crystal, symmetry, case, method, remark, result
Ba6Li3AmSb2O22, P-1, -, ML-HSE06 hybrid DFT, -, predicted band gap 2.85 eV
LaInO3/KTa0.5Nb0.5O3 on PbZr0.25Sn0.75O3(001), -, -, an ML model of a dielectric-dependent hybrid with spin–orbit coupling, this method failed a lab check, VBM of LaInO3 relative to KTa0.5Nb0.5O3 -0.09 eV
NaCaFeReO6, P21, (10-1) surface, ML-DFT (PBEsol), -, workfunction 4.28 eV
Ca2GeS4, P21/c, "(001) surface plane, from the bulk band edges", ML-HSE06 hybrid DFT, -, ionization potential 5.58 eV
Pr4Mn3Sb8, P-4m2, -, ML-r2SCAN+rVV10, 4f levels left out, predicted band gap 0.00 eV
Dy3Mn2Si3, Cmcm, -, ML-r2SCAN meta-GGA, -, incompressibility 86 GPa
ordered Hf0.75Ti0.25O2, P-1, vanadium-on-titanium substitution, ML-HSE06 hybrid DFT, further charges may be stable, (1+/0) thermodynamic transition level above the valence band edge 1.89 eV
GdPtSbO6, P21212, -, ML-r2SCAN meta-GGA, -, predicted band gap 2.19 eV
InBiSe3, P21/m, -, ML-r2SCAN and r2SCAN+rVV10, -, electronic contribution to the dielectric constant 10.9
LiZn(100)/Zr(10-10), -, -, ML-r2SCAN+rVV10, this method failed a lab check, work of separation W_sep 2.56 J/m²
V2Be2Ge, P4/mbm, (221) surface, ML-r2SCAN meta-GGA, -, workfunction 4.44 eV
Mn2Si(Se2O7)2, C2/c, -, ML-r2SCAN+U, -, CBM effective mass 3.1 m0